monoclinic Ba2Ca3Ti3O11 in P21, monoclinic by ML-r2SCAN => CB1–CB2 separation 0.05 eV
CsSc(AsO4)F in Pna21 by ML-r2SCAN => cohesive energy 5.10 eV per atom
H3LaMn2W2O12 in P1 by ML-r2SCAN+U and HSE06 => max. coupling kt² 1.91 %
Hf5Si4In in P4/mmm by ML-r2SCAN => absorption cross section per unit volume of a small sphere in water from 400 to 700 nm 13.3 μm²/μm³
tetragonal Ga2Te3 in I41md, tetragonal by ML-r2SCAN+rVV10 and r2SCAN => largest shear component of the piezoelectric strain tensor 4.4 pC/N
NdLa3O6 in C2/c by ML-r2SCAN (remark: 4f moments left out) => net magnetic moment μ 0.000 μ_B/atom
orthorhombic Cs3AsS4 in Pnma, orthorhombic by ML-r2SCAN+rVV10 => electron effective mass mn* (density of states) 1.25 m0
rhombohedral Hf2V3Sb in R-3m, rhombohedral by ML-r2SCAN => mean ε2 over 800–2500 nm (interband only, no Drude term) 41.6